Approximate values from a learned model for materials that may not exist (not first-principles results):

ML-HSE06+SOC gives In0.6875Al0.125Ga0.1875P/In0.6875Al0.3125P on InP(001) (remark: this method failed a lab check) an electron barrier from the first layer into the second of 0.22 eV. ML-HSE06+SOC gives the Ga$_{0.625}$In$_{0.375}$As/In$_{0.125}$Al$_{0.875}$As$_{0.6875}$P$_{0.3125}$ heterojunction (substrate: GaAs(001)) (remark: this method failed a lab check) an electron barrier from the first layer into the second of 0.41 eV. ML-HSE06+SOC gives the Cd$_{0.125}$Mg$_{0.875}$S$_{0.5}$Se$_{0.5}$/Zn$_{0.1875}$Mg$_{0.8125}$S$_{0.5625}$Se$_{0.4375}$ heterojunction (substrate: Zn$_{0.3125}$Mg$_{0.6875}$Se(001)) (remark: this method failed a lab check) an electron barrier from the first layer into the second of 0.11 eV. ML-HSE06+SOC gives the In$_{0.25}$Ga$_{0.75}$As$_{0.25}$Sb$_{0.75}$/aluminum arsenide heterojunction (substrate: GaSb(001)) (remark: this method failed a lab check) an electron barrier from the first layer into the second of 0.20 eV. ML-HSE06+SOC gives the In$_{0.6875}$Al$_{0.0625}$Ga$_{0.25}$As/cadmium sulfide heterojunction (substrate: In$_{0.5}$Al$_{0.5}$As$_{0.75}$Sb$_{0.25}$(001)) (remark: this method failed a lab check) an electron barrier from the first layer into the second of 0.18 eV. ML-HSE06+SOC gives the Al$_{0.5625}$Ga$_{0.4375}$As$_{0.875}$P$_{0.125}$/Ga$_{0.125}$In$_{0.875}$P heterojunction (substrate: InP(001)) (remark: this method failed a lab check) an electron barrier from the first layer into the second of -0.36 eV. ML-HSE06+SOC predicts that In0.875Ga0.125As/MgSe0.25Te0.75 on InP(001) (remark: this method failed a lab check) has an electron barrier from the first layer into the second of 1.39 eV. ML-HSE06+SOC gives the Zn$_{0.1875}$Mg$_{0.8125}$S$_{0.5625}$Se$_{0.4375}$/Zn$_{0.625}$Hg$_{0.375}$Se heterojunction (substrate: GaAs(001)) (remark: this method failed a lab check) an electron barrier from the first layer into the second of -1.28 eV. ML-HSE06+SOC predicts that the indium arsenide/In$_{0.625}$Al$_{0.1875}$Ga$_{0.1875}$As heterojunction (substrate: InP$_{0.625}$Sb$_{0.375}$(001)) (remark: this method failed a lab check) has an electron barrier from the first layer into the second of 0.25 eV. ML-HSE06+SOC gives the In$_{0.75}$Al$_{0.1875}$Ga$_{0.0625}$As$_{0.75}$Sb$_{0.25}$/Ga$_{0.1875}$In$_{0.8125}$As heterojunction (substrate: GaSb(001)) (remark: this method failed a lab check) an electron barrier from the first layer into the second of -0.30 eV. ML-HSE06+SOC gives the InP$_{0.8125}$As$_{0.1875}$/Ga$_{0.625}$In$_{0.375}$As heterojunction (substrate: InAs(001)) (remark: this method failed a lab check) an electron barrier from the first layer into the second of -0.30 eV. ML-HSE06+SOC predicts that the gallium arsenide/Cd$_{0.625}$Zn$_{0.375}$S heterojunction (substrate: GaAs(001)) (remark: this method failed a lab check) has an electron barrier from the first layer into the second of -0.33 eV.